These calculated values have been blurred a little, so none is exact.

Approximate hybrid DFT (HSE06) puts the conduction-band edge of GaAs above that of Ge for the interface of GaAs grown on (001) germanium at -0.25 eV.
For the Ge/Si(111) interface, approximate hybrid DFT (HSE06) gives the conduction-band edge of Ge above that of Si as about 0.47 eV.
Estimated conduction-band edge of Ge above that of Si0.25Ge0.75 for the interface of Ge on Si0.25Ge0.75(001) (remark: the alloy is an ordered stand-in) (approximate hybrid DFT (HSE06)): 0.1 eV.
The approximate hybrid DFT (HSE06) result for the conduction-band edge of GaAs above that of Ge of the interface of GaAs grown on (001) germanium is about -0.15 eV.
Here the conduction-band edge of InAs above that of GaSb for the interface of InAs on GaSb(001) is given by approximate hybrid DFT (HSE06) as -0.89 eV.
Our approximate DFT (r2SCAN) estimate of the conduction-band edge of In0.5Al0.5As above that of In0.5Ga0.5As for the interface between In0.5Al0.5As and the In0.5Ga0.5As(001) substrate is 0.80 eV.
This section concerns the Ge/Si(111) interface, whose conduction-band edge of Ge above that of Si in approximate hybrid DFT (HSE06) is 0.44 eV.
The conduction-band edge of Si0.75Ge0.25 above that of Si that approximate hybrid DFT (HSE06) assigns to the interface of Si0.75Ge0.25 grown on (001) silicon (remark: the alloy is an ordered stand-in) is about -0.1 eV.
